These calculated values have been blurred a little, so none is exact.

Entry for IrSn2 on InAlP2(110) (remark: this method failed its lab check): approximate r2SCAN with HSE06 band edges p-type Schottky barrier height = about 1.2 eV.
For an AlP/AlGaP (43.75% Al) heterostructure grown on GaP(110), approximate HSE06 + SOC gives the conduction band lineup (second layer measured from the first layer) as 0.46 eV.
If you need the metastable (0/1-) CTL below the CBM for a V_As-Be_Ga pair in cubic GaAs, approximate HSE06 gives about 0.70 eV.
Density functional theory with approximate r2SCAN (VASP, on a learned potential's structure, cutoff ev: 450, mesh ang: 45) puts the mean segregation energy ΔE_seg per point defect for a Σ19(331) boundary in copper with sulfur replacing the host atom at the spacious site in a cell enlarged 2-fold at -0.54 eV.
For the p-type Schottky barrier height for the ZnO(0001)–VZn3 interface (remark: this method failed its lab check), the approximate r2SCAN with HSE06 band edges value is 2.80 eV.
